Machine-learning estimates, not calculations

monoclinic HfO2, V_O vacancy paired with a N atom at an interstitial site / ML-estimated HSE06 / pair binding energy (v_O(+2) + N_i(+2) → v_O–N_i(+4)): -0.22 eV
4H-SiC, nearest-neighbor pair of interstitial N and substitutional Ti on the C sublattice / estimated HSE06 / binding energy associated with Ti_C(0) + N_i(+1) → Ti_C–N_i(+1): 1.3 eV